Zr4Sb2AsP in P-3m1 by ML-r2SCAN → energy of the lowest-lying plasmon 18.1 eV
Ca2CuY in P21/m by ML-r2SCAN → ρ_0 × λ 27.6 ×10⁻¹⁶ Ω m²